Neural-network predictions for possibly hypothetical materials (not calculations).

La6Rh2GaTe3 (P-3m1) / ML-r²SCAN+rVV10 / unscreened plasma energy of free electrons 2.3 eV
K4CdV5O15I (P4) / ML-r²SCAN / hole mass (in the ab plane) 7 m_e
Mg5Hf (P-1) / ML-r²SCAN / resistivity times mean free path along worst axis 21 ×10⁻¹⁶ Ω m²
MgNiBr4 (I41md), at 300 K / ML-r²SCAN+U / lattice thermal conductivity in 100 nm grains 2.4 W/(m K)
AgInSnS4 (Imma) / ML-r²SCAN / electron density of states mass 0.16 m_e
La2Mn2O7 (Fd-3m) / ML-HSE / reflectance below the gap 0.19
NaAsSeO6 (P-31c) / ML-r²SCAN / hole mass (along c) 8 m_e
Y7HoTe2Se14F16 (P3), at 300 K / ML-r²SCAN+rVV10 / frequency below which heat is carried (90%) 124 cm-1
LiSc2OsO6 (P2_1/c), evaluated at temperature T = 300 K / ML-r²SCAN / median free path (heat carriers) 27 nm
Y3RhSi7 (Cmcm) / ML-r²SCAN / reflectance (633 nm) 57 %
WPd2Al8 (Immm) / ML-r²SCAN / elastic constant (C44) 89 GPa
Ir6Ge (R-3) / ML-r²SCAN / density 19 g/cm³
ordered Rb0.5Li0.5NO3 (Pc), evaluated at temperature T = 300 K / ML-r²SCAN / heat capacity weighted anharmonic linewidth percent of frequency 7.9
Cu4P2S6 (P-3m1) / ML-r²SCAN / hole mass (along c) 2.5 m_e
Li9Ta3Tl2Ag2Te3Se11 (R3m) / ML-HSE / electronic polarisability 75 Å³ per formula unit
Ni8MnO9 (P-31m) / ML-r²SCAN+U / vibrational free energy (100 K) 59 meV/atom
ZrRh4Hf2Si (P4/mmm) / ML-r²SCAN / reflectance (650 nm) 47 %
Sr3Pt2Au2Ge4 (Immm) / ML-r²SCAN (remark: probably metallic, and in good metals electrons carry most of the heat) / minimum lattice thermal conductivity 0.51 W/(m K)
Cs2SiCl6 (Fm-3m) / ML-r²SCAN+rVV10 shifted to the HSE06 gap / onset of direct absorption at 1 per μm 5.2 eV
P-3m1 CaMg2Sb2(0001) on R3m BaTiO3(11-20) / ML-r²SCAN+rVV10 / interface dipole 0.4 eV
amorphous C87N5Al8 at 2.710 g/cm³ / ML-r²SCAN+rVV10 (remark: a learned potential made the glass; the potential biases the coordination) / mean coordination 3
Mn4Ga9Fe2Ru6Rh3 (P1) / ML-r²SCAN / log moment slope with log volume 0.7
Na5SnAs3 (P2_1/c), evaluated at temperature T = 300 K / ML-r²SCAN / isochoric heat capacity 1.6 MJ/(m³ K)
La2Mg4PdCu (Amm2) / ML-r²SCAN / interband ε2 (1 eV) 36